Values estimated by a neural network for known or invented materials (not calculations):

Al2SiO5 (P-1, no. 2), interstitial Fe
functional: an ML model of the study of a defect (r2SCAN, against HSE06's band edges)
remark: further charges may be stable
mid-gap defect formation energy in the most favourable chemical-potential limit: 4.58 eV

La4C3 (I-43d), Sr on La's site, in the growth that favours it most
functional: ML-r2SCAN with HSE06 band edges
remark: further charges may be stable
ΔH_f (E_F = E_VBM + E_g/2): 0.78 eV

Pa3Cu3P4 (I-43d, no. 220), N replacing P, at the chemical potential limit most favorable to the defect
functional: ML-r2SCAN with HSE06 band edges
remark: further charges may be stable
ΔH_f (E_F = E_VBM + E_g/2): 2.70 eV

Ba2MgBi2 (Cmc2_1, no. 36), interstitial Cl, at the chemical potential limit most favorable to the defect
functional: ML-r2SCAN+rVV10 with HSE06 band edges
remark: further charges may be stable
ΔH_f (E_F = E_VBM + E_g/2): 1.39 eV

YN (Fm-3m), interstitial Y, in the growth that favours it most
functional: ML-r2SCAN with HSE06 band edges
remark: further charges may be stable
ΔH_f (E_F = E_VBM + E_g/2): 5.12 eV

SrSc2(SO3)4 (P-1, no. 2), Li replacing Sr, at the chemical potential limit most favorable to the defect
functional: ML-r2SCAN with HSE06 band edges
remark: further charges may be stable
ΔH_f (E_F = E_VBM + E_g/2): 0.07 eV

sulvanite-type copper vanadium selenide, Cl replacing Se, at the chemical potential limit most favorable to the defect
functional: ML-r2SCAN with HSE06 band edges
remark: further charges may be stable
ΔH_f (E_F = E_VBM + E_g/2): 1.13 eV

antimony sulfide (Sb2S3) (Pnma, no. 62), N replacing S, at the chemical potential limit most favorable to the defect
functional: ML-r2SCAN+rVV10 with HSE06 band edges
remark: further charges may be stable
ΔH_f (E_F = E_VBM + E_g/2): 2.20 eV

K2AgIrBr6 (P-3m1), interstitial H
functional: an ML model of the study of a defect (r2SCAN+rVV10, against HSE06's band edges)
remark: further charges may be stable
mid-gap defect formation energy in the most favourable chemical-potential limit: 1.89 eV

schafarzikite-type MgSb2O4, interstitial Ag, at the chemical potential limit most favorable to the defect
functional: ML-r2SCAN with HSE06 band edges
remark: further charges may be stable
ΔH_f (E_F = E_VBM + E_g/2): 1.75 eV

yttrium(III) telluride (Y2Te3) (C2/m, no. 12), Mg replacing Y, at the chemical potential limit most favorable to the defect
functional: ML-r2SCAN+rVV10 with HSE06 band edges
remark: further charges may be stable
ΔH_f (E_F = E_VBM + E_g/2): 0.43 eV

Mg2CdS3 (Cmc2_1, no. 36), Cd-site vacancy, at the chemical potential limit most favorable to the defect
functional: ML-r2SCAN+rVV10 with HSE06 band edges
remark: further charges may be stable
ΔH_f (E_F = E_VBM + E_g/2): 2.27 eV

AuBiO2 (P-4m2, no. 115), antisite Au on the Bi sublattice, at the chemical potential limit most favorable to the defect
functional: ML-r2SCAN with HSE06 band edges
remark: further charges may be stable
ΔH_f (E_F = E_VBM + E_g/2): 1.51 eV

lead tin fluoride (PbSnF4) (P4/mmm, no. 123), Mg replacing Pb
functional: an ML model of the study of a defect (r2SCAN, against HSE06's band edges, with one trapped carrier's self-interaction removed)
remark: further charges may be stable
mid-gap defect formation energy in the most favourable chemical-potential limit: 0.94 eV

Al4SnSe7 (Pc, no. 7), interstitial H, at the chemical potential limit most favorable to the defect
functional: ML-r2SCAN+rVV10 with HSE06 band edges
remark: further charges may be stable
ΔH_f (E_F = E_VBM + E_g/2): 1.45 eV

Ag2CdSnSeS3 (Cm), Pd on Ag's site
functional: an ML model of the study of a defect (r2SCAN+rVV10, against HSE06's band edges)
remark: further charges may be stable
mid-gap defect formation energy in the most favourable chemical-potential limit: 1.23 eV

yttrium oxysulphide (Y2O2S) (P-3m1, no. 164), N replacing S
functional: an ML model of the study of a defect (r2SCAN, against HSE06's band edges)
remark: further charges may be stable
mid-gap defect formation energy in the most favourable chemical-potential limit: 1.85 eV

Pb3ZrTi2O9 (Pmm2, no. 25), antisite Zr on the Ti sublattice, at the chemical potential limit most favorable to the defect
functional: ML-r2SCAN with HSE06 band edges
remark: further charges may be stable
ΔH_f (E_F = E_VBM + E_g/2): 0.08 eV

lanthana (La2O3) (P-3m1, no. 164), interstitial H
functional: an ML model of the study of a defect (r2SCAN, against HSE06's band edges)
remark: further charges may be stable
mid-gap defect formation energy in the most favourable chemical-potential limit: 1.00 eV

Sr2InSbO6 (P2_1/c, no. 14), O-site vacancy, at the chemical potential limit most favorable to the defect
functional: ML-r2SCAN with HSE06 band edges
remark: further charges may be stable
ΔH_f (E_F = E_VBM + E_g/2): 0.31 eV

TlAlGeS3 (P2_1/m, no. 11), P replacing S, at the chemical potential limit most favorable to the defect
functional: ML-r2SCAN with HSE06 band edges
remark: further charges may be stable
ΔH_f (E_F = E_VBM + E_g/2): 0.25 eV

Ba2TiS4 (P2_1/m, no. 11), F replacing S, at the chemical potential limit most favorable to the defect
functional: ML-r2SCAN+rVV10 with HSE06 band edges
remark: further charges may be stable
ΔH_f (E_F = E_VBM + E_g/2): 0.88 eV

BaZn2(PO4)2 (P2_1/c, no. 14), Ru replacing Zn, at the chemical potential limit most favorable to the defect
functional: ML-r2SCAN with HSE06 band edges
remark: further charges may be stable
ΔH_f (E_F = E_VBM + E_g/2): 1.90 eV

Hf2GeO6 (Pbcn, no. 60), Hf-site vacancy
functional: an ML model of the study of a defect (r2SCAN, against HSE06's band edges)
remark: further charges may be stable
mid-gap defect formation energy in the most favourable chemical-potential limit: 3.07 eV

ScInTe3 (Cmc2_1, no. 36), antisite In on the Sc sublattice, at the chemical potential limit most favorable to the defect
functional: ML-r2SCAN+rVV10 with HSE06 band edges
remark: further charges may be stable
ΔH_f (E_F = E_VBM + E_g/2): 0.11 eV

BaZrGeO5 (C2/c, no. 15), O-site vacancy
functional: an ML model of the study of a defect (r2SCAN, against HSE06's band edges)
remark: further charges may be stable
mid-gap defect formation energy in the most favourable chemical-potential limit: 0.76 eV

Mg3Al2P4 (P-42m, no. 111), Al-site vacancy, at the chemical potential limit most favorable to the defect
functional: ML-r2SCAN with HSE06 band edges
remark: further charges may be stable
ΔH_f (E_F = E_VBM + E_g/2): 2.68 eV

lanthanum niobate (LaNbO4) (C2/c, no. 15), W replacing Nb, at the chemical potential limit most favorable to the defect
functional: ML-r2SCAN with HSE06 band edges
remark: further charges may be stable
ΔH_f (E_F = E_VBM + E_g/2): -1.26 eV

KAtF2 (I4/mcm), interstitial At, in the growth that favours it most
functional: ML-r2SCAN with HSE06 band edges
remark: further charges may be stable
ΔH_f (E_F = E_VBM + E_g/2): 2.69 eV

Bi4V2O11 (P-1, no. 2), antisite vanadium on the Bi sublattice, at the chemical potential limit most favorable to the defect
functional: ML-r2SCAN with HSE06 band edges
remark: further charges may be stable
ΔH_f (E_F = E_VBM + E_g/2): 0.77 eV

hexagonal perovskite Ba5Ta4O15, N replacing O, at the chemical potential limit most favorable to the defect
functional: ML-r2SCAN with HSE06 band edges
remark: further charges may be stable
ΔH_f (E_F = E_VBM + E_g/2): 1.40 eV

Zn2AuAlS4 (I-42m, no. 121), S self-interstitial, at the chemical potential limit most favorable to the defect
functional: ML-r2SCAN+rVV10 with HSE06 band edges
remark: further charges may be stable
ΔH_f (E_F = E_VBM + E_g/2): 1.97 eV